Machine-learning estimates for possibly hypothetical materials (not calculations).

When InAlSeS2 (Cc) (at 300 K) is calculated with ML-r²SCAN, the off-diagonal contribution to lattice thermal conductivity in percent is 1.9. We ran ML-r²SCAN on Sr$_{4}$Al$_{3}$VSb$_{2}$O$_{14}$ (P2$_{1}$2$_{1}$2, #18) (temperature: 300 K) and found that its off-diagonal contribution to lattice thermal conductivity in percent is 29.3.